ML estimates for possibly hypothetical materials (not calculations):

hexagonal Al4 C5 Si2 Zr4 (space group No. 194) by ML-PBEsol -> predicted band gap 0.00 eV
cubic Al1 La4 Te3 (space group No. 221) by ML-r²SCAN -> predicted band gap 0.00 eV
monoclinic Se5 Sn2 Sr3 (space group No. 5) by ML-r2SCAN+rVV10 -> predicted band gap 1.40 eV
monoclinic H4 N4 Tc1 V1 (space group No. 6) by ML-PBEsol -> predicted band gap 0.36 eV
monoclinic Cl2 Co1 F2 K2 (space group No. 12) by ML-r2SCAN+U -> predicted band gap 3.80 eV
monoclinic ordered K₀.₅Na₀.₅MgP (space group No. 10) by ML-r²SCAN -> predicted band gap 1.98 eV
cubic Br4 Fr1 Tl3 (space group No. 221) by ML-r2SCAN+rVV10 -> predicted band gap 2.56 eV
TiCu4Zn2P2 (space group I4/mmm) by ML-r2SCAN+rVV10 -> predicted band gap 0.00 eV